Surrogate-model predictions for known or invented materials (not simulated directly)

crystal, space group, method, estimated bandgap [eV]
Ba4O7, P-1, ML-HSE06, 4.0
Rb2RuCl6, Fm-3m, ML-HSE06, 1.7
BaInAgTe₂, I4/mmm, ML-DD-r²SCANH with spin-orbit coupling, 0.7
Tl₃BeSb₂S₆, C2/c, ML-HSE06, 1.3
LaNbCoCuO₇, Pbcm, ML-GW (G0W0 from r²SCAN), 1.1
Mg₃Al₄N₆, P3̄m1, ML-DD-RSH-CAM with spin-orbit coupling, 3.8
BaAg₂PdCl₆, P2₁, ML-HSE06, 2.4
Rb2Co2F7, Ama2, ML-HSE06, 2.0